We used a machine-learned model to estimate what the named method would give for every value below; these are not calculations or measurements. Some random noise has been added.

In the case of a single Ru interstitial as a nearest neighbour of Ta substituting for Ga in zinc-blende GaP (remark: all defects neutral), the defect-pair binding energy from ML-predicted HSE06 is about 1.8 eV.
Note that the ML-predicted HSE06 pair binding energy (energy of the isolated neutral defects minus that of the neutral pair) for Ta occupying one B site in the first coordination shell of Hf substituting for B in zinc-blende BAs is about 1.29 eV.
Going by ML-predicted HSE06, the pair stabilization energy (energy saved by combining two neutral defects into a neutral complex) for rutile TiO2 containing Ag at an interstitial site and the vanadium interstitial as nearest neighbours should be 0.18 eV.
Here the neutral binding energy (referenced to the two isolated neutral defects, positive if pairing is favoured) for the first-neighbour pair formed by Sb substituting for O and the Ga_Ce substitutional defect in fluorite CeO2 is given by ML-predicted HSE06 as 3.91 eV.
With exchange and correlation described by ML-predicted HSE06, the defect binding energy (pair and separate parts all uncharged, positive means bound) for the first-neighbour pair formed by Ru substituting for Ti and a single Zr atom replacing Ti in anatase TiO2 is 0.42 eV.
The ML-predicted HSE06 neutral-pair binding energy (positive when the pair is more stable than its separate neutral parts) for the nearest-neighbour configuration of interstitial S and the Ti_i defect in zinc-blende AlAs is 1.8 eV.
In the case of a single Zr atom replacing Sn and Mg substituting for Sn side by side in SnO (P4/nmm), the neutral-state binding energy from ML-predicted HSE06 is 0.2 eV.
System: F on the N sublattice with an empty B lattice site as its nearest neighbour in cubic BN; functional: ML-predicted HSE06; binding energy (energy released when two neutral defects form a neutral pair): 6.45 eV.
According to ML-predicted HSE06, the neutral complex binding energy for the nearest-neighbour pair of an added Zn atom on top of the layer and Mg occupying one Te site in monolayer MoTe2 equals about 1.6 eV.
For a single Ti atom replacing Al immediately neighbouring an interstitial O atom in rhombohedral LaAlO3, the ML-predicted HSE06 pair binding energy (energy of the isolated neutral defects minus that of the neutral pair) is 2.96 eV.
